Estimates for ideal, clean interfaces

ML-r2SCAN+rVV10 gives Pnma Ru2Si(010) on Fm-3m Pd(110) a work of interfacial separation of 3.85 J m-2. ML-r2SCAN+rVV10 gives GaN(100) (F-43m) deposited on GeTe(11-20) (R3m) a work of interfacial separation of 2.09 J m-2. ML-r2SCAN+rVV10 predicts that Os(10-11) (P63/mmc) deposited on CdS(11-20) (P63mc) (remark: this method failed a lab check: work of separation) has a work of interfacial separation of 2.19 J m-2. ML-r2SCAN+rVV10 predicts that MgAg(100) (Pm-3m) deposited on GaP(100) (F-43m) (remark: this method failed a lab check: work of separation) has a work of interfacial separation of 1.85 J m-2. ML-r2SCAN+rVV10 predicts that KH(100) (Fm-3m) deposited on Mg2NF(001) (I41/amd) has a work of interfacial separation of 0.81 J m-2. ML-r2SCAN+rVV10 gives BaSnO3(110) (Pm-3m) deposited on ZnSnP2(101) (I-42d) a work of interfacial separation of 1.33 J m-2. ML-r2SCAN+rVV10 predicts that KMgH3(100) (Pm-3m) deposited on SrSnO3(010) (Pnma) has a work of interfacial separation of 1.21 J m-2. ML-r2SCAN+rVV10 predicts that PtCoO2(01-12) (R-3m) deposited on Ta2N(10-10) (P-31m) has a work of interfacial separation of 3.3 J m-2. ML-r2SCAN+rVV10 gives Ta4AlC3(0001) (P63/mmc) deposited on ZrMo2(110) (Fd-3m) a work of interfacial separation of 4.5 J m-2. ML-r2SCAN+rVV10 predicts that La2O3(0001) (P-3m1) deposited on CaIn2P2(0001) (P63/mmc) has a work of interfacial separation of 0.88 J m-2. ML-r2SCAN+rVV10 gives Mo2B(001) (I4/mcm) deposited on CoAsS(100) (Pca21) (remark: this method failed a lab check: work of separation) a work of interfacial separation of 3.62 J m-2. ML-r2SCAN+rVV10 gives NiAs(10-11) (P63/mmc) deposited on Ni5Ge3(100) (C2) a work of interfacial separation of 2.83 J m-2. ML-r2SCAN+rVV10 gives TiRu(111) (Pm-3m) deposited on TbHg(100) (Pm-3m) a work of interfacial separation of 3.76 J m-2. ML-r2SCAN+rVV10 gives Ir(111) (Fm-3m) deposited on Ni3Si(111) (Pm-3m) a work of interfacial separation of 4.75 J m-2. ML-r2SCAN+rVV10 gives P63/mmc PtSn(10-10) on Pnma BaCO3(001) (remark: this method failed a lab check: work of separation) a work of interfacial separation of 0.63 J m-2. ML-r2SCAN+rVV10 gives Immm Nb3B4(001) on R-3m PtCoO2(0001) a work of interfacial separation of 6.48 J m-2. ML-r2SCAN+rVV10 predicts that Cmcm Nb2B3(010) on P4/mbm Hf3Ge2(100) has a work of interfacial separation of 4.01 J m-2. ML-r2SCAN+rVV10 predicts that Co2MnGe(110) (Fm-3m) deposited on ScAlN2(110) (Pmc21) [wurtzite (10-10)] (remark: this method failed a lab check: work of separation) has a work of interfacial separation of 2.24 J m-2. ML-r2SCAN+rVV10 gives NbIr(101) (P4/mmm) deposited on Cr2O3(0001) (R-3c) (remark: this method failed a lab check: work of separation) a work of interfacial separation of 3.03 J m-2. ML-r2SCAN+rVV10 predicts that Cr(100) (Im-3m) deposited on ZrB2(10-11) (P6/mmm) has a work of interfacial separation of 3.82 J m-2. ML-r2SCAN+rVV10 predicts that Cu2MgSiSe4(010) (Pmn21) deposited on HgF2(111) (Fm-3m) has a work of interfacial separation of 0.98 J m-2. ML-r2SCAN+rVV10 predicts that MnPt(110) (P4/mmm) deposited on FeCo(110) (Pm-3m) has a work of interfacial separation of 4.06 J m-2. ML-r2SCAN+rVV10 predicts that Fm-3m VN(100) on C2/m CuAl(001) has a work of interfacial separation of 2.22 J m-2. ML-r2SCAN+rVV10 predicts that YbIn(110) (Pm-3m) deposited on Nb(110) (Im-3m) has a work of interfacial separation of 2.74 J m-2. ML-r2SCAN+rVV10 gives Fm-3m SrTe(100) on P213 RuSi(100) a work of interfacial separation of 1.48 J m-2. ML-r2SCAN+rVV10 predicts that ThTe(110) (Pm-3m) deposited on Ti2C(110) (Fd-3m) has a work of interfacial separation of 2.52 J m-2. ML-r2SCAN+rVV10 gives Ta(100) (Im-3m) deposited on PbSe(100) (Fm-3m) (remark: this method failed a lab check: work of separation) a work of interfacial separation of 2.57 J m-2. ML-r2SCAN+rVV10 gives Pt2Si(100) (I4/mmm) deposited on BaZrO3(100) (Pm-3m) (remark: this method failed a lab check: work of separation) a work of interfacial separation of 1.2 J m-2. ML-r2SCAN+rVV10 gives Ru4Si3(001) (Pnma) deposited on Nb3B2(100) (P4/mbm) a work of interfacial separation of 4.86 J m-2. ML-r2SCAN+rVV10 gives ScSb(100) (Fm-3m) deposited on BaMoO3(111) (Pm-3m) a work of interfacial separation of 1.9 J m-2. ML-r2SCAN+rVV10 predicts that InGaSb2(100) (P-4m2) [zincblende (110)] deposited on SnSe(010) (Cmcm) has a work of interfacial separation of 0.36 J m-2. ML-r2SCAN+rVV10 predicts that Ir(111) on Sn-ended CaSnO3(010) (orthorhombic perovskite structure) (remark: this method failed a lab check: a work of adhesion's change between two substrates) has a work of separation (WoS) of 2.04 J m-2.